Every entry in this file is a machine-learned estimate of what the listed functional would return, not a calculated or measured result. Some random noise has been added.

With surrogate HSE06, the overall binding energy for the vacancy-dopant cluster AlZn3V in germanium (remark: all defects neutral) is 3.3 eV.
In the case of substitutional As and an interstitial Pd atom on neighbouring sites in germanium, the neutral binding energy (referenced to the two isolated neutral defects, positive if pairing is favoured) from surrogate HSE06 is 0.27 eV.
We report the surrogate HSE06 pairwise binding energy for InGaZnO4 with the V_In defect sitting right next to substitutional Si on the Zn site (remark: all defects neutral) as 4.3 eV.
What does surrogate r2SCAN give for the segregation energy per atom (most stable interface position minus a position inside the semiconductor) of Bi on the Si sublattice at the boundary between Si(110) and a film of ErSb (rock salt) (remark: an idealized interface)? -1.92 eV.
If you need the work of separation after relaxation for an interface holding 5.0e14 P atoms per square centimetre between Ba(110) and Ta2Si(112) (CuAl2 structure) (remark: not checked against measurements), surrogate r2SCAN gives 1.75 J/m².
The table lists the surrogate HSE06 neutral binding energy (referenced to the two isolated neutral defects, positive if pairing is favoured) for P substituting for F in the first coordination shell of a single Na interstitial in fluorite CaF2 as 4.4 eV.
In the surrogate r2SCAN description of RuAl(110) on orthorhombic perovskite-type YAlO3(100) with N at 6.6 atoms per nm² where the two meet (remark: not checked against measurements), the impurity-modified work of separation is 1.2 J/m2.
According to surrogate r2SCAN, the relaxed interfacial work of separation for the Sr(111)-on-N-ended ε-Fe2N-type Ta2N(-12-11) interface carrying Zr at a dose of 7.8e14 cm^-2 (remark: not checked against measurements) equals 1.4 J/m2.
